Surrogate-model predictions

θ-Al2O3, Ga interstitial with charge -1 by ML-predicted HSE06 -> migration barrier 0.46 eV
h-BN (P63/mmc), 1NN complex of a single Sr atom replacing B with O at a site normally held by N by ML-HSE06 -> binding energy of the +1 complex 2.72 eV